Estimated by a model fitted to DFT

Calculations on a nearest-neighbor pair of a N atom occupying a B site and F at a N site in h-BN with ML-estimated HSE06 (remark: shallow levels aren't counted) yield a (+2/+1) level measured from the valence band maximum of 1.24 eV.